Output of a DFT surrogate for real and hypothetical materials

ML-r²SCAN predicts that LuMoP3O12 [R-3, #148] has a K0 of 49.8 GPa.

ML-r²SCAN with HSE06 band edges predicts that the AlN (000-1)–Pt2Sn3 interface (remark: this method failed a lab check) has an n-SBH of 3.21 eV.

ML-r²SCAN gives TaPrLiKO5 [P4/nmm, #129] a static dielectric constant κ of 13.8.

ML-r²SCAN+rVV10 with HSE06 band edges predicts that rutile-structured TiO2 (100) covered by K (110) has an n-SBH of 0.17 eV.

ML-r²SCAN gives HfMg4N4 [C2/m, #12] (300 K) an isotopically pure lattice thermal conductivity of 8.3 W/mK.

ML-r²SCAN gives an isolated Cu solute atom in beryllium [P63/mmc, #194] a solution energy relative to the elemental solute of 0.60 eV.

ML-r²SCAN+rVV10 gives Ag3La8PS3 [R-3m, #166] an estimated E_gap of 0.00 eV.

ML-r²SCAN gives a neutral Se vacancy in Zn2GeSe4 [I-4] (Se-rich) an E_form of 2.16 eV.